Approximate values: calculated results with some random noise added.

The value we adopt for the approximate r2SCAN (Ansatz, on VASP's structure, k points: 4) segregation energy from the bulk of P for Si in plane 2 (site 1, with 4 Si as neighbours) at a contact of amorphous Ni0.50Si0.50 on Si, sample 3 is about -1.05 eV.
The short answer is that the approximate r2SCAN+rVV10 with HSE06 band edges conduction offset (film less substrate) for Rb$_{2}$S (110) [Fm-3m] on Te$_{3}$SeO$_{8}$ (001) [P-1] is 0.2 eV.
For the (O$_{\mathrm{N}}$ + H$_{\mathrm{i}}$) complex in β-silicon nitride, we find the approximate HSE06 metastable transition level below conduction band (+2/+1) to be about 1.13 eV.
What does approximate r2SCAN+rVV10 with HSE06 band edges give for the electron barrier of MgSiN$_{2}$ (100) (β-NaFeO2 type) covered by Cu (111)? 3.49 eV.
Going by approximate r2SCAN+rVV10 with HSE06 band edges, the hole barrier for a CuZn (110) contact to single-layer WSSe (S side down) (remark: this method failed a lab check: a barrier's change between two contacts, against spectra) should be 1.11 eV.
For interstitial O at the Si$_{0.5}$Ge$_{0.5}$/Ge(001) interface (1.55×10¹⁴ atoms/cm²) (remark: the alloy is an ordered stand-in), we find the approximate r2SCAN energy relative to the main interface site (as an interstitial, in the interior of Ge) to be 1.8 eV.
